Estimates, from a fitted model

Columns: ML-estimated thermal conductivity [W/(m K)]; ML-estimated bulk modulus [GPa]
Zr0.78Nb0.22H | 26.9, 120
Sr2ScGaO5 | 2.93, 120
KCoH$_3$ | 10.2, 33
InSnTe$_3$ | 0.56, 29
AgScTe$_2$ | 1.00, 47
PrCoSb | 1.76, 80
GdNb$_6$GaPb$_3$O$_{21}$ | 1.13, 130
Rb$_3$La$_2$Br$_9$ | 0.59, 17
In$_{0.4}$Ho$_{1.6}$O$_3$ | 5.4, 150
TlSI$_5$ | 0.464, 11
BaBe2As2 | 4.21, 62
La$_3$CoCl$_3$F | 1.20, 40
KLa$_{0.9}$Y$_{0.1}$Ti$_2$O$_6$ | 2.26, 140
Nd2CdO4 | 2.50, 120
Ti$_{0.5}$Ru$_{0.5}$GaNi | 11.6, 180
Sm$_3$B$_5$O$_{12}$ | 5.0, 160
K$_6$Sn$_2$S$_7$ | 1.22, 19
KInOF$_2$ | 4.24, 76
chalcopyrite CdSnSb$_2$ | 3.48, 48
CsLiSe | 1.00, 21
Ba3Zn9Sb6P2 | 1.17, 47
Bi2Ni | 17.7, 54
Cd$_{0.56}$Fe$_{0.44}$Te | 2.12, 36
CoEuSCl$_2$ | 1.53, 38
palladium(I) chloride (PdCl) | 5.7, 35
Ga4S3 | 1.97, 42
RbS$_2$ | 0.88, 14
Cu$_3$AsF$_4$ | 1.41, 47
CrCuTeCl$_2$ | 1.32, 38
Pd$_6$ReGe$_6$ | 9.2, 150
Ni$_3$Zn$_2$P$_3$HO$_{12}$ | 2.92, 100
InCuS | 1.74, 56